Compound, Space group, System, Method, Remark, Result
HoLu7Ta8O32, C2, -, ML-r2SCAN+U, -, energy of formation -3.6 eV/atom
In0.1875Al0.625Ga0.1875As/CdSe0.3125S0.6875 heterojunction on a (001) CdS0.6875Se0.3125 substrate, -, -, ML-HSE06+SOC, this method failed a lab check, hole barrier from the first layer into the second 1.0 eV
amorphous (In2O3)0.451(Al2O3)0.189(ZnO)0.361, -, -, ML-r2SCAN+rVV10, a learned potential made the glass, Young's modulus 109 GPa
orthorhombic La3BC, #62, (100) surface plane, ML-DFT (r2SCAN), -, work function 2.4 eV
cubic ScPt4In, #216, -, ML-DFT (r2SCAN), -, shear modulus 61 GPa
amorphous Si0.72B0.24Al0.04O0.873N0.658, -, -, ML-r2SCAN with HSE06's shift, a learned potential made the glass; this method failed a lab check, estimated Tauc gap 5.2 eV
Mg5Zn2Ga7Co6, P-1, -, ML-DFT (r2SCAN), -, phonon-limited resistivity at 300 K 52 μΩ cm
P6/mmm YSi2(10-10) on I4/mmm Sr4As2O(001), -, -, ML-r2SCAN+rVV10 with HSE06 band edges, this method failed a lab check, electron barrier 0.8 eV
amorphous Si52Sc26Al22 oxynitride with 50% N, -, -, ML-r2SCAN+rVV10, a learned potential made the glass, density 3.1 g/cm³
monoclinic Rb2MnP4O12, #14, "oxygen vacancy (V_O), growth conditions most conducive to defect formation", ML-r2SCAN with HSE06 band edges, further charges may be stable, formation energy with Fermi level in mid gap 1.1 eV
monoclinic YSCl, #14, "(100) surface plane, from the bulk band edges", ML-hybrid DFT (HSE06), -, ionization energy 7.5 eV
amorphous Ge14Te47Se39 (at.%), -, -, an ML model of a learned potential, -, density 4.9 g/cm³
triclinic YSc2In2GaNiO10, #2, -, ML-r2SCAN+U, without LO-TO splitting, top optical phonon 665 cm-1
SrHfO3/LaLu0.25Sc0.75O3 heterojunction on a (001) LaScO3 substrate, -, -, an ML model of a dielectric-dependent hybrid+SOC, this method failed a lab check, hole barrier from the first layer into the second -0.7 eV
monoclinic La2ZnSnO6, #14, "(Sn_Zn + Zn_Sn) defect complex, charge: 0", ML-DFT (r2SCAN), -, energy to exchange two nearby atoms 0.5 eV
tetragonal BaCa3Pd, #107, (001) surface plane, ML-r2SCAN+rVV10, -, work function 2.6 eV
amorphous Hf29Si28Ti23B20 oxide, -, -, ML-r2SCAN+rVV10, a learned potential made the glass, density 4.7 g/cm³
MnRh, P4/mmm, "Rh and Mn on each other's sites, charge: 0", ML-DFT (r2SCAN), -, energy to exchange two nearby atoms 1.0 eV
tetragonal copper magnesium tin selenide (Cu2MgSnSe4), #82, hydrogen interstitial (H_i), "an ML model of the study of a defect (r2SCAN, against HSE06's band edges)", further charges may be stable, "defect's formation energy in mid-gap, under the growth that favours it 1.4 eV"
a-Si0.9Pr0.1O1.95 deposited on GaN, -, -, ML-r2SCAN with hybrid band edges, a learned potential made the glass; this method failed a lab check; 4f levels left out, electron barrier 3.7 eV
hexagonal Na3Ba3Au2, #189, -, ML-DFT (r2SCAN), -, plasma frequency 2.3 eV
tetragonal Sr14Al7Cu23Pd4Au31, #115, -, ML-DFT (r2SCAN), -, plasma frequency 3.9 eV
BWS2, P63/mmc, "(10-14) surface, from the bulk band edges", ML-DFT (r2SCAN), -, ionization energy 5.4 eV
triclinic SrAgF6, #2, -, ML-DFT (r2SCAN), -, hole mass 6 m_e
orthorhombic Mg2Pd8S, #71, -, ML-DFT (r2SCAN), -, plasma frequency 3.6 eV
orthorhombic MnAu2Zn8, #71, (001) surface plane, ML-RPBE, -, adsorption energy of N by RPBE 0.9 eV
hexagonal Ti (10-11)/hexagonal Li3As (0001), -, -, ML-r2SCAN+rVV10 with HSE06 band edges, this method failed a lab check, electron barrier -0.3 eV
amorphous Zn66Ga19Sn15 oxide, -, -, ML-DFT (r2SCAN), a learned potential made the glass, static dielectric constant 13
amorphous (SiO2)0.742(B2O3)0.258, -, -, ML-r2SCAN+rVV10, a learned potential made the glass, Young's modulus 43 GPa
rhombohedral yttrium triiodide (YI3), #148, -, ML-r2SCAN+rVV10, without LO-TO splitting, top optical phonon 187 cm-1
trigonal BaCa2S3, #164, -, ML-r2SCAN+rVV10, -, hole mass 0.9 m_e
orthorhombic Eu2ReNi5O12, #25, -, ML-r2SCAN+U, -, plasma frequency 0.8 eV